CuZn2CaP4O14 in P-1, triclinic by ML-HSE06 hybrid DFT -> high-frequency dielectric constant ε_∞ 2.87
SnYTe3 in P-31m, trigonal by ML-HSE06 hybrid DFT -> high-frequency dielectric constant ε_∞ 8.6